| Compound | Symmetry | System | Functional | Remark | Transition level above valence band (+1/0) [eV] |
|---|---|---|---|---|---|
| YSF | P4/nmm | Cl on S's site | ML-r2SCAN with HSE06 band edges | further charges may be stable | 2.24 |